According to ML-r²SCAN, Sr5Mo2N7 [P-1] (remark: without LO-TO splitting) has a highest zone-center phonon of 894 cm-1.

At the ML-r²SCAN level, Mn3Si (trimanganese silicide) [Fm-3m] (remark: without LO-TO splitting) shows a highest zone-center phonon of 343 cm-1.

At the ML-r2SCAN+rVV10 level, Hf3Te4Mo3Se8 [C2/c] (remark: without LO-TO splitting) shows a highest zone-center phonon of 294 cm-1.

At the ML-r²SCAN level, ThPoO [P-3c1] (remark: without LO-TO splitting) shows a highest zone-center phonon of 430 cm-1.

At the ML-r2SCAN+rVV10 level, BSeF [R3m] (remark: without LO-TO splitting) shows a highest zone-center phonon of 1233 cm-1.

According to ML-r2SCAN+rVV10, KCdZnCl5 [Ima2] (remark: without LO-TO splitting) has a highest zone-center phonon of 336 cm-1.

According to ML-r²SCAN, Ba2Mg3Zr3In4Te17 [Pc] (remark: without LO-TO splitting) has a highest zone-center phonon of 269 cm-1.

According to ML-r2SCAN+rVV10, HfO(CO3) [P-62m] (remark: without LO-TO splitting) has a highest zone-center phonon of 1640 cm-1.

At the ML-r2SCANh level, C26H32B2N2P2 [P-1] (remark: without LO-TO splitting) shows a highest zone-center phonon of 3207 cm-1.

At the ML-r2SCAN+D4 level, Rb2Zr(AsO4)2 [P-3] (remark: without LO-TO splitting) shows a highest zone-center phonon of 977 cm-1.

According to ML-r2SCAN+rVV10, Bi2S3 (bismuth(III) sulfide) [P21/m] (remark: without LO-TO splitting) has a highest zone-center phonon of 295 cm-1.

According to ML-r²SCAN, AgIr5Pt3S12 [F-43m] (remark: without LO-TO splitting) has a highest zone-center phonon of 420 cm-1.

According to ML-PBEsol+U, Ba3Mo2O7 [Fmmm] (remark: without LO-TO splitting) has a highest zone-center phonon of 687 cm-1.

According to ML-r²SCAN, Zn24PaV15O64 [Cm] (remark: without LO-TO splitting) has a highest zone-center phonon of 941 cm-1.

According to ML-r²SCAN, Bi2Al4O9 [P1] (remark: without LO-TO splitting) has a highest zone-center phonon of 880 cm-1.

At the ML-r²SCAN level, CaWO4 [Im-3] (remark: without LO-TO splitting) shows a highest zone-center phonon of 966 cm-1.

At the ML-HSE level, Lu2Sc4SnO11 [P4/mmm] (remark: without LO-TO splitting) shows a highest zone-center phonon of 749 cm-1.

At the ML-r2SCAN+rVV10 level, Ba2ZnSbAs [I4/mmm] (remark: without LO-TO splitting) shows a highest zone-center phonon of 248 cm-1.

According to ML-r2SCAN+rVV10, ZnGa2GeAs4 [I-42m] (remark: without LO-TO splitting) has a highest zone-center phonon of 283 cm-1.

According to ML-r2SCAN+U, Ce2CoTiO6 [C2/c] (remark: without LO-TO splitting) has a highest zone-center phonon of 675 cm-1.

At the ML-r²SCAN level, Y3RuSb4 [Pmc21] (remark: without LO-TO splitting) shows a highest zone-center phonon of 208 cm-1.

At the ML-r²SCAN level, Nb3SbP6Se24 [R3] (remark: without LO-TO splitting) shows a highest zone-center phonon of 489 cm-1.

At the ML-r2SCAN+U level, FeSb3(VO4)6 [P21] (remark: without LO-TO splitting) shows a highest zone-center phonon of 1041 cm-1.

According to ML-r²SCAN, Sr3P3O10Cl [Pnma] (remark: without LO-TO splitting) has a highest zone-center phonon of 1223 cm-1.